{"compound": "Ca5ZnO6", "space_group": "C2/m, #12", "method": "ML-r²SCAN", "static dielectric constant": 34.7}
{"compound": "Ir3Mg on top of a-HfO2", "method": "ML-r²SCAN", "remark": "a learned potential made the glass; this method failed a lab check", "effective work function [eV]": 4.00}
{"compound": "amorphous Hf-Al-O-N (cation ratio Hf:Al = 68:32, N/(N+O) = 0.33)", "method": "ML-r²SCAN+rVV10", "remark": "a learned potential made the glass", "formation energy [eV/atom]": -2.88}
{"compound": "RhSi/c-BN (001) Schottky junction", "method": "ML-r²SCAN with HSE06 band edges", "remark": "this method failed a lab check", "electron barrier [eV]": 3.16}